* BeAl2SnSb4 (I-42m): ML-r²SCAN+rVV10 isotopically pure average lattice thermal conductivity at 300 K (r2SCAN, BTE) 31.3 W/m·K
* YAsTe (Pnma, no. 62), temperature: 300: ML-r²SCAN+rVV10 isotopically pure average lattice thermal conductivity at 300 K (r2SCAN, BTE) 5.6 W/m·K
* ZrCaSeO6 (P312, no. 149): ML-DFT (r2SCAN) isotopically pure average lattice thermal conductivity at 300 K (r2SCAN, BTE) 5.3 W/m·K
* In2Zn3Te6 (R3, no. 146): ML-r²SCAN+rVV10 isotopically pure average lattice thermal conductivity at 300 K (r2SCAN, BTE) 3.3 W/m·K
* Be2TeS (P-4m2), at 300 K: ML-DFT (r2SCAN) isotopically pure lattice thermal conductivity 57 W/m·K
* Ta2BaRb2O7 (I4/mmm, no. 139), 300 K: ML-DFT (r2SCAN) isotopically pure lattice thermal conductivity 5.2 W/m·K
* ZnBe4O6 (R-3c, no. 167), 300 K: ML-r²SCAN+U isotopically pure lattice thermal conductivity 16.2 W/m·K
* MoInZnF6 (P312, no. 149), 300 K: ML-r²SCAN+U isotopically pure lattice thermal conductivity 0.91 W/m·K
* Cs2GeB4S9 (C2, no. 5): ML-r²SCAN+rVV10 isotopically pure average lattice thermal conductivity at 300 K (r2SCAN, BTE) 0.89 W/m·K
* CdMg4S5 (R3m, no. 160): ML-r²SCAN+rVV10 isotopically pure average lattice thermal conductivity at 300 K (r2SCAN, BTE) 13.7 W/m·K
* Sr2ZnSiS5 (P42mc), at 300 K: ML-r²SCAN+rVV10 isotopically pure lattice thermal conductivity 1.24 W/m·K
* In2UP2S10 (Cc, no. 9), 300 K: ML-r²SCAN+rVV10 isotopically pure lattice thermal conductivity 0.82 W/m·K